MgSc2Co2Si4Pt8Rh2 [P4mm], (112)-oriented surface | ML-DFT (r2SCAN) | work function φ: 4.60 eV
InSiTe3 [R-3], neutral In vacancy, In-rich | ML-r2SCAN+rVV10 | defect formation enthalpy ΔHf: 2.95 eV
LaPdSi [P63/mmc], (10-12)-oriented surface | ML-RPBE | Ead of O using RPBE: -1.75 eV
KNaSeO4 [I-4] | ML-DFT (r2SCAN) | mh*: 14.9 m₀
GaTiSbO6 [P-421m], (110)-oriented surface | ML-DFT (r2SCAN) | surface formation energy: 1.07 J m⁻²
In0.5Al0.1875Ga0.3125As0.375P0.625/InP interface grown on InP(110) | ML-HSE06 + spin-orbit coupling (remark: this method failed a lab check) | band offset CBM(InP) − CBM(In0.5Al0.1875Ga0.3125As0.375P0.625): -0.03 eV
Lu2O2(CN2) [P-3m1] | ML-DFT (r2SCAN) (remark: without LO-TO splitting) | highest-frequency Γ mode without LO–TO splitting: 2201 cm⁻¹
Zr6Co23 [Fm-3m], (111)-oriented surface | ML-DFT (r2SCAN) | surface formation energy: 2.41 J m⁻²